Estimates, from a fitted model

For each compound: ML-estimated average atomic volume [Å³ per atom]; ML-estimated shear modulus G [GPa]
Ba3La2O12Sb2Sr: 15.8 56
Li11S5O16: 11.1 23.9
Na2FeH4(SeS5)2: 19.6 9.3
Ru(NiBr)2: 19.1 18.4
MoAsH3O7: 11.7 17.4
Na2GePb: 27 10.3
lithium erbium tetraphosphate: 12.4 34.8
Rb3Y2Cl9: 31 9.1